At the ML-r²SCAN+rVV10 level, SbOIBr2 (space group C2, No. 5) shows an estimated least direct gap with spin-orbit coupling of 1.22 eV.

According to ML-r²SCAN+rVV10, P-6m2 MoP(10-10) on a Pnma GeS(100) substrate has an interface dipole of 0.75 eV.